Surrogate-model predictions

estimated r²SCAN+rVV10 predicts that a film of rhombohedral Ti5Al2C3(0001) on orthorhombic BiCuS2(001) (remark: this method failed a lab check: work of separation) has a work of separation of 3.47 J m⁻². estimated r²SCAN+rVV10 gives a film of hexagonal V2GaC(10-10) on cubic lanthanum(111) a work of separation of 2.23 J m⁻². estimated r²SCAN+rVV10 gives a film of tetragonal dicobalt boride (101) on monoclinic bismuth vanadate (11-1) (remark: this method failed a lab check: work of separation) a work of separation of 1.27 J m⁻². estimated r²SCAN+rVV10 predicts that Pnma Ir2Si(010) on P-3m1 Ti2O(01-11) has a work of separation of 4.49 J m⁻². estimated r²SCAN+rVV10 predicts that a film of cubic HoMg(110) on cubic gallium antimonide (110) (remark: this method failed a lab check: work of separation) has a work of separation of 1.87 J m⁻². estimated r²SCAN+rVV10 gives a film of hexagonal Zr5Al3C(10-10) on cubic iron(II,III) oxide (110) a work of separation of 2.83 J m⁻². estimated r²SCAN+rVV10 gives a film of cubic FeNi3(111) on hexagonal tungsten disulfide (0001) (remark: this method failed a lab check: work of separation) a work of separation of 1.21 J m⁻². estimated r²SCAN+rVV10 gives a film of rhombohedral Ba3P2O8(0001) on cubic rubidium sulfide (111) a work of separation of 0.8 J m⁻². estimated r²SCAN+rVV10 gives Mo-terminated dimolybdenum boride (001) covered by cerium(111) (remark: this method has passed no lab check, and failed one on pairs that react) a work of separation of 3.69 J m⁻². estimated r²SCAN+rVV10 predicts that a film of hexagonal magnesium(0001) on hexagonal YCu5(10-10) has a work of separation of 1.97 J m⁻². estimated r²SCAN+rVV10 predicts that Pm-3m Fe4N(100) on P6/mmm FeSn(0001) has a work of separation of 4.5 J m⁻². estimated r²SCAN+rVV10 gives a film of orthorhombic Cu3Al(100) on monoclinic niobium diarsenide (20-1) a work of separation of 2.41 J m⁻².